Estimated by a model fitted to DFT

We ran ML-estimated r2SCAN+rVV10 on Fm-3m Al(100) on I4/mmm SrGa4(112) and found that its work of interfacial separation is 1.49 J/m^2. When platinum diselenide (0001) on Ca2PI(0001) is calculated with ML-estimated r2SCAN+rVV10 (remark: this method failed a lab check: work of separation), the work of interfacial separation is 0.17 J/m^2. When Co2AlSi2(0001) on pentatungsten trisilicide (110) is calculated with ML-estimated r2SCAN+rVV10, the work of interfacial separation is 3.64 J/m^2. We ran ML-estimated r2SCAN+rVV10 on PtTe(0001) on calcium hydride iodide (001) (remark: this method failed a lab check: work of separation) and found that its work of interfacial separation is 0.24 J/m^2. When a niobium(110) coating on yttrium monosilicide (010) is calculated with ML-estimated r2SCAN+rVV10 (remark: this method has passed no lab check, and failed one on pairs that react), the work of separation (WoS) is 2.35 J/m^2. We ran ML-estimated r2SCAN+rVV10 on β-MoTe2(001) on chromium monoboride (111) and found that its work of interfacial separation is 1.05 J/m^2. When Ti2InN(0001) on Sr2PdO3(001) is calculated with ML-estimated r2SCAN+rVV10 (remark: this method failed a lab check: work of separation), the work of interfacial separation is 3.37 J/m^2. We ran ML-estimated r2SCAN+rVV10 on dititanium oxide (0001) on potassium lutetium sulfide (0001) (remark: this method failed a lab check: work of separation) and found that its work of interfacial separation is 0.52 J/m^2. We ran ML-estimated r2SCAN+rVV10 on Sr2SnS4(010) on SrZrN2(10-14) and found that its work of interfacial separation is 0.77 J/m^2. When cesium(100) on niobium arsenide (101) is calculated with ML-estimated r2SCAN+rVV10, the work of interfacial separation is 1.37 J/m^2. We ran ML-estimated r2SCAN+rVV10 on scandium nitride (100) on magnesium chloride (0001) and found that its work of interfacial separation is 0.35 J/m^2. We ran ML-estimated r2SCAN+rVV10 on P4/nmm LaOF(100) on Fm-3m PbS(110) and found that its work of interfacial separation is 0.87 J/m^2. When lanthanum tristannide (111) on triiron aluminide (111) is calculated with ML-estimated r2SCAN+rVV10, the work of interfacial separation is 2.48 J/m^2. We ran ML-estimated r2SCAN+rVV10 on iron rhodium (110) on bismuth germanate (110) (remark: this method failed a lab check: work of separation) and found that its work of interfacial separation is 1.65 J/m^2. When tungsten mononitride (0001) on thorium monotelluride (110) is calculated with ML-estimated r2SCAN+rVV10, the work of interfacial separation is 4.15 J/m^2. We ran ML-estimated r2SCAN+rVV10 on SrTl(111) on niobium monoxide (100) and found that its work of interfacial separation is 1.89 J/m^2.